Estimated by a model fitted to DFT

## VN (100) deposited on TeO3 (11-20)
estimated r²SCAN+rVV10 results
remark: this method failed a lab check: work of separation
ideal work of separation: 4.32 J/m2

## Cu (100) deposited on Cr5B3 (112)
estimated r²SCAN+rVV10 results
ideal work of separation: 3.72 J/m2